Estimated by a model fitted to DFT

When a film of Mo5Si3(100) (I4/mcm) on HfO2(001) (Pbca) is calculated with estimated r2SCAN+rVV10 (remark: this method failed a lab check: work of separation), the W_sep is 2 J m⁻².